These calculated values have been blurred a little, so none is exact.

Q: What is the approximate r2SCAN+rVV10 with HSE06 band edges valence band offset Ev(CdZnTe2) − Ev(BeO) for P-4m2 CdZnTe2(100) [zincblende (110)] on P63mc BeO(10-10)? A: about 3.51 eV.
Method: approximate r2SCAN+rVV10 with HSE06 band edges; property: valence band offset Ev(HfSe2) − Ev(MoS2); structure: a HfSe2(0001)/rhombohedral MoS2(0001) stack; value: about -0.1 eV.
The short answer is that the approximate r2SCAN+rVV10 with HSE06 band edges valence band offset Ev(PbS) − Ev(YOF) for a PbS(111)/YOF(0001) stack is 3.8 eV.
At the approximate r2SCAN+rVV10 with HSE06 band edges level, the valence band offset Ev(ZrCoBi) − Ev(PdS) for a ZrCoBi(100)/PdS(001) stack is 0.4 eV.
The approximate r2SCAN+rVV10 with HSE06 band edges prediction for the valence band offset Ev(La2Si2O7) − Ev(TiO2) of a La2Si2O7(001)/TiO2(101) [P42/mnm] stack is about -1.18 eV.
The entry for a PdS2(001)/BaSnO3(110) stack records the approximate r2SCAN+rVV10 with HSE06 band edges valence band offset Ev(PdS2) − Ev(BaSnO3) as about 2.60 eV.
